Estimates, from a fitted model

Columns: ML-estimated electrical resistivity [μΩ·cm]; ML-estimated modulus of elasticity [GPa]
Pt2CeP2 104, 163
EuRu2 75, 109
YNi2As2 44.1, 145
SnLiCa3 82, 43.1
La0.6Lu0.4As 182, 111
GaZn 10.2, 83
Cr2CaAs2 51, 78
YbSn3Pd 46.6, 66